Rough figures, taken from calculations and perturbed at random

| Formula | System | Functional | Remark | Binding energy when E_F lies at the host's own trapped hole's level [eV] |
|---|---|---|---|---|
| polar orthorhombic HfO2 | O interstitial adjacent to Zr substituting for Hf | approximate HSE06 | the host may rearrange around Zr_Hf–O_i(+2); the host may rearrange around O_i(+2) | 0.24 |